Rough figures, taken from calculations and perturbed at random.

In the approximate r2SCAN description of thallium occupying Ge or Si lattice sites at the interface of Si<sub>0.5</sub>Ge<sub>0.5</sub> on (110)-oriented silicon (0.6×10¹⁴ per cm²) (remark: the alloy is an ordered stand-in), the segregation energy (from the interior of Si0.5Ge0.5) is 0.0 eV.
Property: segregation energy (from the interior of Si); system: aluminum occupying Ge or Si lattice sites at the interface of Si<sub>0.5</sub>Ge<sub>0.5</sub> on (111)-oriented silicon (0.65×10¹⁴ per cm²) (remark: the alloy is an ordered stand-in); approximate r2SCAN value: -0.24 eV.
The value we adopt for the approximate HSE06 segregation energy (from the interior of GaP) of Br_i at the GaP/Si(001) heterointerface (1.69×10¹⁴ per cm²) is -0.5 eV.
Going by approximate r2SCAN, the segregation energy (from the interior of Si0.5Ge0.5) for Bi in place of Ge or Si at the interface of Si0.5Ge0.5 on Si(111) (1.95×10¹⁴ per cm²) (remark: the alloy is an ordered stand-in) should be about -0.1 eV.
Approximate r2SCAN segregation energy (from the interior of Si0.5Ge0.5) for S in place of Ge or Si at the interface of Si0.5Ge0.5 on Si(001) (1.69×10¹⁴ per cm²) (remark: the alloy is an ordered stand-in): -0.06 eV.
For the segregation energy (from the interior of Si) of In in place of Ge or Si at the interface of Ge on Si(111) (1.95×10¹⁴ per cm²), approximate HSE06 yields -0.53 eV.
In approximate HSE06, the segregation energy (from the interior of Si) associated with the Ge/Si(110) heterojunction with Na incorporated interstitially at the interface (1.59×10¹⁴ per cm²) is -0.31 eV.
For the segregation energy (from the interior of Si0.75Ge0.25) for substitutional Be on Ge or Si sites at the Si/Si<sub>0.75</sub>Ge<sub>0.25</sub>(001) heterointerface (1.66×10¹⁴ per cm²) (remark: the alloy is an ordered stand-in), the approximate r2SCAN value is about -0.05 eV.
Q: What is the approximate r2SCAN segregation energy (from the interior of Ge) for Ge on (001)-oriented Si<sub>0.25</sub>Ge<sub>0.75</sub> with Zn occupying Ge or Si lattice sites at the interface (0.79×10¹⁴ per cm²) (remark: the alloy is an ordered stand-in)? A: 0.1 eV.
Modelling F_i at the Si<sub>0.5</sub>Ge<sub>0.5</sub>/Si(110) heterointerface (0.6×10¹⁴ per cm²) (remark: the alloy is an ordered stand-in) with approximate r2SCAN, one finds that the segregation energy (from the interior of Si) is about 0.0 eV.
We report the approximate r2SCAN segregation energy (from the interior of GaAs) for Cu_i at the Al<sub>0.5</sub>Ga<sub>0.5</sub>As/GaAs(001) heterointerface (1.56×10¹⁴ per cm²) as -0.25 eV.
The approximate HSE06 number for the segregation energy (from the interior of In0.5Ga0.5As) of nitrogen occupying the arsenic site at the boundary between the In<sub>0.5</sub>Al<sub>0.5</sub>As layer and the underlying In<sub>0.5</sub>Ga<sub>0.5</sub>As(001) (1.44×10¹⁴ per cm²) is -0.7 eV.
Estimated segregation energy (from the interior of Ge) for Ge on (001)-oriented Si<sub>0.25</sub>Ge<sub>0.75</sub> with As occupying Ge or Si lattice sites at the interface (0.79×10¹⁴ per cm²) (remark: the alloy is an ordered stand-in) (approximate r2SCAN): about 0.0 eV.
Modelling O in place of N at the interface of AlN on GaN(0001) (2.85×10¹⁴ per cm²) with approximate HSE06, one finds that the segregation energy (from the interior of AlN) is about -0.37 eV.
Approximate HSE06 segregation energy (from the interior of GaN) for Sc substituting for Al or Ga at the Al<sub>0.25</sub>Ga<sub>0.75</sub>N/GaN(0001) interface (2.85×10¹⁴ per cm²): -0.06 eV.
Going by approximate HSE06, the segregation energy (from the interior of Si0.5Ge0.5) for Li_i at the Si<sub>0.5</sub>Ge<sub>0.5</sub>/Si(110) heterointerface (1.19×10¹⁴ per cm²) (remark: the alloy is an ordered stand-in) should be -0.10 eV.
The approximate HSE06 data give the segregation energy (from the interior of GaN) for H as an interstitial at the interface of In0.25Ga0.75N on GaN(0001) (2.85×10¹⁴ per cm²) as -0.5 eV.
Applied to P in place of As at the interface of In0.5Al0.5As on In0.5Ga0.5As(001) (1.44×10¹⁴ per cm²), approximate r2SCAN gives the segregation energy (from the interior of In0.5Ga0.5As) as about -0.07 eV.
